Surrogate-model predictions

{"formula": "Fm-3m Cu(100) on Pm-3m YPt3(100)", "xc": "surrogate r2SCAN+rVV10", "work of separation [J/m²]": 3.9}
{"formula": "P6422 TaSi2(0001) on P63/mmc Cr2AlC(0001)", "xc": "surrogate r2SCAN+rVV10", "work of separation [J/m²]": 5.6}
{"formula": "R-3 ZnGeO3(0001) on Cmc21 Si2N2O(010)", "xc": "surrogate r2SCAN+rVV10", "work of separation [J/m²]": 2.3}
{"formula": "P63/mmc Co(0001) on Fd-3m Si(110)", "xc": "surrogate r2SCAN+rVV10", "remark": "this method failed a lab check: work of separation", "work of separation [J/m²]": 3.6}
{"formula": "P6222 TaGe2(10-10) on I-42d CuAlSe2(101)", "xc": "surrogate r2SCAN+rVV10", "remark": "this method failed a lab check: work of separation", "work of separation [J/m²]": 1.4}
{"formula": "Fm-3m Pd(100) on Fd-3m LaMg2(100)", "xc": "surrogate r2SCAN+rVV10", "work of separation [J/m²]": 3.9}
{"formula": "I4/mcm TiSb2(112) on F-43m ZnS(110)", "xc": "surrogate r2SCAN+rVV10", "remark": "this method failed a lab check: work of separation", "work of separation [J/m²]": 1}
{"formula": "Fm-3m ZrC(100) on P63/mmc Nb2AlC(10-10)", "xc": "surrogate r2SCAN+rVV10", "work of separation [J/m²]": 1.7}
{"formula": "Ibam V6Si5(110) on Pnma Ir3Si4(100)", "xc": "surrogate r2SCAN+rVV10", "work of separation [J/m²]": 3.7}
{"formula": "P42/mnm IrO2(110) on C2/m MgV2O6(001)", "xc": "surrogate r2SCAN+rVV10", "remark": "this method failed a lab check: work of separation", "work of separation [J/m²]": 1.6}
{"formula": "F-43m YNiBi(110) on Cmcm BaPdS2(110)", "xc": "surrogate r2SCAN+rVV10", "work of separation [J/m²]": 1.4}
{"formula": "P4/mmm MnPt(110) on Fm-3m RbBr(110)", "xc": "surrogate r2SCAN+rVV10", "remark": "this method failed a lab check: work of separation", "work of separation [J/m²]": 0.6}
{"formula": "Fm-3m LiF(100) on P42/mnm SnO2(101)", "xc": "surrogate r2SCAN+rVV10", "work of separation [J/m²]": 0.9}
{"formula": "P63/mmc GaS(0001) on R-3 In6WO12(12-3-1)", "xc": "surrogate r2SCAN+rVV10", "work of separation [J/m²]": 0.4}
{"formula": "I-42d AgAlS2(110) on Fm-3m NaF(100)", "xc": "surrogate r2SCAN+rVV10", "work of separation [J/m²]": 0.4}
{"formula": "Pm-3m Cu3Au(110) on Ibam Ba2ZnBi2(110)", "xc": "surrogate r2SCAN+rVV10", "remark": "this method failed a lab check: work of separation", "work of separation [J/m²]": 1.3}
{"formula": "P63/mmc Zn(0001) on P6422 TaSi2(10-11)", "xc": "surrogate r2SCAN+rVV10", "work of separation [J/m²]": 2.1}
{"formula": "Ce(001) in contact with LiCl(001)", "xc": "surrogate r2SCAN+rVV10", "remark": "this method failed a lab check: a work of adhesion's change between two substrates", "work of separation [J/m²]": 0.4}
{"formula": "Fd-3m LaRu2(110) on P6/mmm NbB2(10-11)", "xc": "surrogate r2SCAN+rVV10", "work of separation [J/m²]": 3.9}
{"formula": "CuAu(101) in contact with α-cristobalite-structured SiO2(001)", "xc": "surrogate r2SCAN+rVV10", "remark": "this method failed a lab check: a work of adhesion's change between two substrates", "work of separation [J/m²]": 1.4}
{"formula": "C2/m NbAs2(20-1) on P-6m2 WN(0001)", "xc": "surrogate r2SCAN+rVV10", "work of separation [J/m²]": 3.8}
{"formula": "Fm-3m CaS(100) on F-43m BN(100)", "xc": "surrogate r2SCAN+rVV10", "work of separation [J/m²]": 0.8}
{"formula": "Fm-3m Pt(111) on Pm-3m Ti3AlC(111)", "xc": "surrogate r2SCAN+rVV10", "work of separation [J/m²]": 6}
{"formula": "Im-3m Cs(100) on Im-3m Ta(110)", "xc": "surrogate r2SCAN+rVV10", "work of separation [J/m²]": 0.9}